{"compound": "YMn3F2", "space_group": "P6/mmm", "method": "ML-r²SCAN", "reflectance (650 nm) [%]": 45.8}
{"compound": "NaSr2Mg2Sb3", "space_group": "Pnma", "method": "ML-r2SCAN+rVV10", "hole mass (along c) [m_e]": 0.59}
{"compound": "rhodium gallium oxide (RhGaO₃)", "space_group": "R-3c, #167", "system": "(10-14) facet", "method": "ML-r²SCAN", "tensile surface stress averaged over directions [N/m]": 2.09}
{"compound": "TiAuIn", "space_group": "F-43m", "method": "ML-r2SCAN + spin-orbit coupling", "conduction spin splitting [meV]": 20.2}
{"compound": "La2OSeF2", "space_group": "R-3m", "system": "(10-14) surface, from the bulk band edges", "method": "ML-r²SCAN", "electron affinity [eV]": 2.27}
{"compound": "NaLi2Mo3O9F3", "space_group": "P42/nmc", "method": "ML-r²SCAN", "distance to the next valence band [eV]": 0.000}
{"compound": "Sr₂InSbTe₅", "space_group": "Pnma, #62", "method": "ML-r2SCAN+rVV10 shifted to the HSE06 gap", "direct absorption at 589 nm [per μm]": 21.1}
{"compound": "Al₀.₇₅Ga₀.₂₅As₀.₆₈₇₅Sb₀.₃₁₂₅/AlSb₀.₁₂₅As₀.₈₇₅ heterojunction on InP(001)", "method": "ML-HSE06 + spin-orbit coupling", "estimated first layer's gap [eV]": 1.52}
{"compound": "Al3SbTe3", "space_group": "C2221", "method": "ML-r2SCAN+rVV10 and r2SCAN", "mean longitudinal polar phonon [meV]": 31.9}
{"compound": "intermetallic YRhAu₂", "space_group": "Cmcm, #63", "method": "ML-r²SCAN", "interband ε2 (5 eV)": 7.57}
{"compound": "intermetallic LaYFeZn", "space_group": "Amm2, #38", "method": "ML-r²SCAN", "reflectance (dip in reflectance) [%]": 51.5}
{"compound": "ordered Hf₀.₇₅Zr₀.₂₅Fe", "space_group": "Cmc2₁, #36", "method": "ML-r²SCAN", "hydrostatic bulk modulus [GPa]": 124}